These calculated values have been blurred a little, so none is exact

{"compound": "HfO2", "space_group": "Pca21", "system": "Au migration by the interstitial mechanism, polar orthorhombic, charge +3", "method": "approximate DFT-r2SCAN", "migration energy barrier along the [0 0 1] direction [eV]": 2.38}